Surrogate-model predictions.

| compound | space group | system | functional | result |
|---|---|---|---|---|
| AgGdAl4O8 | F-43m | at 300 K | ML-DFT (r2SCAN) | frequency below which heat is carried (90%) 454 cm-1 |
| HfFe2O9 | P-1 | - | ML-DD-r2SCANH | excess of the least direct gap over the band gap by DD-r2SCANH 0.035 eV |
| CsYb(NH2)4 | C2/c | - | ML-r2SCAN shifted to the HSE06 gap | birefringence at long wavelengths 0.042 |
| KAl2NS2 | P-3m1 | - | ML-DFT (r2SCAN) | Young's modulus 107 GPa |